Within ML-r2SCAN, ZnO(0001) covered by PdCu3 is found to have a specific interfacial energy of 1.28 J/m².
Within ML-r2SCAN, BP(001) covered by Ga is found to have a specific interfacial energy of 0.91 J/m².
A neutral Ni vacancy defect in Ge1 N2 Ni3 O10 [#11] (Ni-rich) was studied in ML-r2SCAN, where its defect formation energy equals 4.25 eV.
Within ML-r2SCAN on a learned potential's paths, O diffusion via vacancies in O8 Ta1 Y7 [#225] (path: the easiest) is found to have an E_m of 2.48 eV.
Within ML-r2SCAN and r2SCAN+rVV10, BaAg4S3 [Cmcm] is found to have an optical permittivity ε_opt of 7.68.
O5 S1 Zn2(001) [#12] (from the bulk band edges) was studied in ML-r2SCAN, where its ionization potential (IP) equals 8.68 eV.
Bi4Si3O12 [I-43d] was studied in ML-r2SCAN, where its direction-averaged coefficient of linear thermal expansion (CLTE) at 300 K equals 6.5 10⁻⁶/K.
Within ML-r2SCAN, GaN(10-10) covered by TaSi2 is found to have a specific interfacial energy of 1.91 J/m².
a NbIr3(100)/SrO2(001) stack was studied in ML-r2SCAN+rVV10 (remark: this method failed a lab check), where its work of separation (WoS) equals 4.87 J/m².
Bi1 I3 Mn3 [#2] was studied in an ML model of an optimally tuned hybrid with spin-orbit coupling, where its estimated VBM–CBM gap equals 1.78 eV.
A N vacancy defect in C10H8N8 [#2] was studied in ML-DD-RSH-CAM (remark: further charges may be stable), where its (+/0) defect level above the top of the valence band equals 1.77 eV.
Within ML-r2SCAN, C1 Fe1 Mn1 [#62] is found to have a G-modulus of 106 GPa.
Within ML-r2SCAN+rVV10, Na4 Pu3 S8 Zr1 [#38] (remark: without LO-TO splitting) is found to have a top zone-centre optical mode of 304 cm⁻¹.
Ge1 Pd2 Ti1 [#225] was studied in ML-r2SCAN, where its G-modulus equals 19.4 GPa.
a-As3Te7 was studied in an ML model of a learned potential, where its ρ_mass equals 5.57 g/cm^3.
Within ML-r2SCAN, Mg1 Ru1 Si1 [#189] is found to have an electrical resistivity at 300 K of 50 μΩ-cm.
double perovskite La2NiOsO6 was studied in ML-r2SCAN+U, where its estimated VBM–CBM gap equals 0.50 eV.
ordered Mg0.2Zn0.8S [#156] was studied in ML-r2SCAN, where its low-frequency dielectric constant equals 7.9.
Within ML-r2SCAN+U, Ag3 Co1 O8 Pd3 [#12] is found to have a K_0 of 126 GPa.
Within ML-r2SCAN, the Mo impurity in Ru at T = 600 K is found to have an intergranular segregation free energy of -0.15 eV.
F2 Hg3 N1 [#2] was studied in ML-r2SCAN+rVV10, where its estimated VBM–CBM gap equals 1.25 eV.
Re(0001)/monolayer MoTe2 was studied in ML-r2SCAN+rVV10 with HSE06 band edges (remark: this method failed a lab check), where its Schottky barrier height for electrons equals 0.60 eV.
Within ML-r2SCAN+D3, amorphous As39Ga4Te57 (remark: a learned potential made the glass) is found to have an estimated band gap (tail states excluded) of 0.99 eV.
Fe1 O7 P1 S1(010) [#2] was studied in ML-r2SCAN+U, where its ionization potential (IP) equals 8.53 eV.
Within ML-r2SCAN with HSE06 band edges, ZrNi3 on AlGaN2(0001) (remark: this method failed a lab check) is found to have a Schottky barrier height for electrons of 1.80 eV.
As on the Se site in PbSe2 (lead diselenide) [#194] was studied in ML-r2SCAN+rVV10 with HSE06 band edges (remark: further charges may be stable), where its (0/-) defect level above the top of the valence band equals 0.17 eV.
CaC2O2N2 (calcium cyanate) [#12] was studied in ML-r2SCAN+rVV10, where its hole effective mass equals 2.72 m_e.
Within ML-r2SCAN with HSE06 band edges, GaN(000-1) covered by Mg2Er (remark: this method failed a lab check; 4f levels left out) is found to have a Schottky barrier height for electrons of 0.34 eV.
Ag9Sn5Te8O10 [I4/mmm] was studied in ML-r2SCAN, where its estimated VBM–CBM gap equals 0.00 eV.
Within ML-r2SCAN, Ce2 Ge2 Mg1(201) [#127] is found to have a WF of 3.35 eV.
amorphous In91Al6Si3 oxide was studied in ML-r2SCAN+rVV10 (remark: a learned potential made the glass), where its formation energy per atom (E_form) equals -1.90 eV per atom.
Be17 Ca12 O29 [#216] was studied in ML-r2SCANh, where its formation enthalpy equals -3.01 eV per atom.